Estimates, from a fitted model

compound | ML-estimated ΔH_f [eV per atom]
Na₀.₀₉₉₅Ag₁.₈₉₀₅Te | -0.16
Mo13S34 | -0.69
ScHSO₅ | -2.26
Ba5Bi3 | -1.05
Sm₂SO₆ | -3.03
HgBrO | -0.43
VIO₅ | -1.35
Cu8GeO6 | -0.81
FeAg2SnO4 | -1.17
Be₃Sr₂F₁₀ | -3.87
NbP₂ (niobium diphosphide) | -0.77
Na₄TiO₄ (sodium orthotitanate) (P2₁/c, #14) | -2.38
PbTa | 0.09
CoTe (cobalt monotelluride) | -0.20
CoMn (Pm3̄m, #221) | -0.16
RhYO₃ | -2.50